Formula  Space group  Case  Method  Result
CuBaBr<sub>4</sub> (010) surface  No. 14  from the bulk band edges  ML-r²SCAN+U  ionization energy 6.7 eV
Te<sub>3</sub>As<sub>2</sub>P<sub>2</sub>S<sub>3</sub>  No. 2  -  ML-DFT-r2SCAN  bulk modulus 10 GPa